Formula & Functional & Remark & Result \\
\hline
rhombohedral RbHoO$_2$(10$\bar{1}$4) deposited on tetragonal GeO$_2$(100), fit 2 & ML-r²SCAN+rVV10 with HSE06 band edges & 4f levels left out & conduction band discontinuity ΔE$_c$ (positive if higher in RbHoO$_2$) 3.48 eV \\
tetragonal Cu$_2$ZnSiTe$_4$(001) deposited on SiO$_2$(001) (I$\bar{4}$2d) & ML-r²SCAN+rVV10 with HSE06 band edges & - & conduction band discontinuity ΔE$_c$ (positive if higher in Cu$_2$ZnSiTe$_4$) -2.65 eV \\
P63/m PrBr3(10-10) on P42/mnm Bi2MgO6(110) & ML-r²SCAN+rVV10 with HSE06 band edges & 4f levels left out & conduction band discontinuity ΔE$_c$ (positive if higher in PrBr$_3$) 4.00 eV \\
P63/mmc AgCoO2(10-10) on Fddd Sc2Se3(001) & ML-r²SCAN+rVV10 with HSE06 band edges & - & conduction band discontinuity ΔE$_c$ (positive if higher in AgCoO$_2$) 0.30 eV \\
monoclinic Nb$_2$O$_5$(001) deposited on trigonal BaSb$_2$O$_6$(11$\bar{2}$0) & ML-r²SCAN+rVV10 with HSE06 band edges & - & conduction band discontinuity ΔE$_c$ (positive if higher in Nb$_2$O$_5$) -0.23 eV \\
tetragonal InGaP$_2$(100) [zincblende (110)] deposited on cubic K$_2$Te(110) & ML-r²SCAN+rVV10 with HSE06 band edges & - & conduction band discontinuity ΔE$_c$ (positive if higher in InGaP$_2$) -0.15 eV \\
trigonal GaAsO$_4$(01$\bar{1}$2) deposited on tetragonal HfO$_2$(100) & ML-r²SCAN+rVV10 with HSE06 band edges & - & conduction band discontinuity ΔE$_c$ (positive if higher in GaAsO$_4$) -1.88 eV \\
rhombohedral B$_6$O(01$\bar{1}$2) deposited on tetragonal ZrO$_2$(100), fit 2 & ML-r²SCAN+rVV10 with HSE06 band edges & - & conduction band discontinuity ΔE$_c$ (positive if higher in B$_6$O) -0.07 eV \\
P63/mmc WS2(0001) on Cmc21 BaZnF4(010) & ML-r²SCAN+rVV10 with HSE06 band edges & - & conduction band discontinuity ΔE$_c$ (positive if higher in WS$_2$) -2.00 eV \\
tetragonal Ba$_2$OTe(001) deposited on rhombohedral NaYS$_2$(10$\bar{1}$4) & ML-r²SCAN+rVV10 with HSE06 band edges & - & conduction band discontinuity ΔE$_c$ (positive if higher in Ba$_2$OTe) 0.13 eV \\
cubic LaAlO$_3$(110) deposited on cubic RbAu(110) & ML-r²SCAN+rVV10 with HSE06 band edges & - & conduction band discontinuity ΔE$_c$ (positive if higher in LaAlO$_3$) 1.71 eV \\
tetragonal GeO$_2$(110) deposited on hexagonal SrAgP(0001) & ML-r²SCAN+rVV10 with HSE06 band edges & - & conduction band discontinuity ΔE$_c$ (positive if higher in GeO$_2$) -0.95 eV \\